## Ag2W2O7 (space group P-1, no. 2), point defect H_i
ML-DD-RSH-CAM results
remark: further charges may be stable
(0/−) CTL below the CBM: 0.41 eV

## InP (space group F-43m, no. 216), point defect Sn_In
ML-DFT-HSE06 results
remark: further charges may be stable
(0/−) CTL below the CBM: 0.01 eV

## MgF2 (space group Fm-3m, no. 225), point defect V_Mg
ML-r2SCAN with HSE06 band edges results
remark: further charges may be stable
(0/−) CTL below the CBM: 6.67 eV

## LaAs2 (space group P21/c, no. 14), point defect Sn_As
ML-r2SCAN+rVV10 with HSE06 band edges results
remark: further charges may be stable
(0/−) CTL below the CBM: 0.15 eV